Machine-learning estimates, not calculations

Calculations on a chlorine–palladium defect pair (Clᵢ–Pd_Si) in 3C-SiC in F-43m, No. 216 with ML-predicted DFT-HSE06 (remark: shallow levels aren't counted) yield a (0/-) thermodynamic transition level below the conduction band edge of 0.78 eV. With ML-predicted DFT-HSE06, we obtain for a potassium–cobalt defect pair (Kᵢ–Coᵢ) in HfO₂ in Pca2₁, No. 29 a complex binding energy (energy cost of separating the pair) for neutral pair from neutral constituents of 1.13 eV.